Surrogate-model predictions

compound  space group  case  theory  remark  result
wurtzite GaN  -  Be_Ga-Cl_i pair  ML-estimated HSE06  shallow levels aren't counted  location of ε(+1/0) above the valence band edge 0.13 eV
β-Ga2O3  -  single Al atom replacing Ga and one Ga atom in place of a host O atom on neighbouring sites  surrogate HSE06  shallow levels aren't counted  transition level above valence band (0/-1) 3.37 eV
wurtzite AlN  -  nearest-neighbor pair of Zr in place of one Al atom and a P_Al substitution  surrogate HSE06  shallow levels aren't counted  0/-1 ionization level above the VBM 4.5 eV
HfO2  Pca21  nearest-neighbor pair of W at a Hf site and C at an O site  ML-HSE06  shallow levels aren't counted  +8/+6 level relative to the VBM 1.6 eV
2H-WS2  -  first-neighbour pair formed by Se on the S sublattice and C at a site normally held by S  estimated HSE06  shallow levels aren't counted  thermodynamic -1/-2 level above the valence band 1.4 eV
α-quartz SiO2  P3221  nearest-neighbour configuration of an interstitial N atom and the Zr_Si substitutional defect  estimated HSE06  shallow levels aren't counted  +2/+1 thermodynamic level (from VBM) 0.81 eV
monoclinic ZrO2  -  single Cu interstitial directly beside substitutional K on the Zr site  ML-estimated HSE06  shallow levels aren't counted  (+3/+2) level measured from the valence band maximum 0.49 eV
4H-SiC  -  nearest-neighbor pair of a Cl_C substitution and chlorine on the carbon site  ML-HSE06  shallow levels aren't counted  E(-1/-2) − E_VBM 3.11 eV
α-Al2O3  R-3c  Ag on Al's site next to Hf on Al's site  ML-predicted HSE06  shallow levels aren't counted  E(+2/+1) − E_VBM 0.01 eV
Hf0.5Zr0.5O2 in hafnia's polar orthorhombic form, with Hf and Zr in alternate (001) planes  -  Re on the Hf sublattice paired with the F_O substitutional defect at nearest-neighbour distance  ML-predicted HSE06  shallow levels aren't counted  -2/-4 charge-state transition energy above the VBM 5.28 eV
HfSiO4  I41/amd  Fe_i defect next to the Sc-on-Hf substitution  ML-predicted HSE06  shallow levels aren't counted  0/-1 level, VBM-referenced 4.7 eV
cubic diamond (C)  -  Mn interstitial directly beside the Ca-on-C substitution  estimated HSE06  shallow levels aren't counted  transition level above valence band (+2/+1) 0.92 eV
wurtzite BeO  -  Te-on-O substitution and Sc on the Be sublattice side by side  ML-HSE06  shallow levels aren't counted  (+1/-1) level measured from the valence band maximum 7.32 eV
rutile TiO2  P42/mnm  K on Ti's site next to Si on Ti's site  surrogate HSE06  shallow levels aren't counted  transition level above valence band (0/-1) 0.66 eV
zinc-blende SiGe  F-43m  one Mn atom in an interstitial position and the Sb_Si substitutional defect on neighbouring sites, an ordered alloy  estimated HSE06  shallow levels aren't counted  thermodynamic charge transition level (+1/0) from the valence band 0.91 eV
BN  F-43m  nearest-neighbor pair of a chromium interstitial and titanium in place of one boron atom  ML-estimated HSE06  shallow levels aren't counted  0/-1 level, VBM-referenced 4.98 eV